Wherever a method is named below, the value is a machine-learned estimate of what it would give, not a calculation or measurement. Some random noise has been added.

Using ML-predicted r2SCAN, we find that the interface segregation energy for substitutional B on the Si site at the interface that Si(001) forms with BaSi6 (relaxed from COD 8103027) (remark: an idealized interface) is -0.39 eV.
We report the ML-predicted r2SCAN solute segregation energy (energy with the dopant at its preferred interface site less that with it in the semiconductor) for the Sr (fcc)/SiGe(001) heterointerface hosting an interstitial F atom (remark: an idealized interface) as about -4.08 eV.
Next is an interstitial Cu atom at the amorphous Ga0.7La0.3O1.5/Si(001) interface (remark: an idealized interface; a learned potential made the glass), where ML-predicted r2SCAN puts the segregation energy (best interface site versus semiconductor bulk, negative values favour pile-up) at -1.1 eV.
For interstitial N at the interface between PdGe and Si(111) (remark: an idealized interface), the segregation energy (best interface site versus semiconductor bulk, negative values favour pile-up) expected from ML-predicted r2SCAN is -1.3 eV.
Based on ML-predicted r2SCAN, the segregation energy (energy change on moving the dopant from inside the semiconductor to its most stable interface site) for an interstitial Cr atom at the plane of contact between ScSi and Si(111) (remark: an idealized interface) is estimated at -1.9 eV.
Here the segregation energy for the PdGe/Ge(111) heterointerface hosting the C_Ge substitutional defect (remark: an idealized interface) is given by ML-predicted r2SCAN as about -0.4 eV.
Within ML-predicted r2SCAN, the segregation energy per dopant atom for P on the Si sublattice placed at the Sc-on-SiGe(001) interface (remark: an idealized interface) comes to about -1.3 eV.
System: the ZrCu5 (relaxed from COD 1524372)/Si(111) heterointerface hosting Hf at an interstitial site (remark: an idealized interface); functional: ML-predicted r2SCAN; segregation energy (dopant energy at the best interface site minus that inside the semiconductor): -1.6 eV.
ML-predicted r2SCAN predicts the segregation energy (dopant energy at the best interface site minus that inside the semiconductor) for La5Si3 on Si(001) with an extra Nb atom between lattice sites at the interface (remark: an idealized interface) to be about -1.72 eV.
Result for one Sn atom in place of a host Ge atom at the junction of TiSi and Ge(111) (remark: an idealized interface), ML-predicted r2SCAN level, best-site segregation energy: about -0.04 eV.
The ML-predicted r2SCAN value of the interfacial segregation energy for the amorphous Ta0.8Zr0.2O2.4/SiGe3(001) interface with Au at an interstitial site (remark: an idealized interface; a learned potential made the glass) is -1.3 eV.
As for Sn occupying one Si site at the plane of contact between La5Si3 (relaxed from COD 1531377) and SiGe(001) (remark: an idealized interface), the minimum segregation energy (interface minus semiconductor interior, at the most favourable site) with ML-predicted r2SCAN comes out at -0.3 eV.
In the ML-predicted r2SCAN description of Cr (bcc) on Si(001) with As at a site normally held by Si at the interface (remark: an idealized interface), the interface segregation energy (lowest-energy interface site minus semiconductor bulk site) is -0.2 eV.
The ML-predicted r2SCAN data give the interfacial segregation energy for interstitial Au at the interface between AuSn and Si(110) (remark: an idealized interface) as about -2.4 eV.
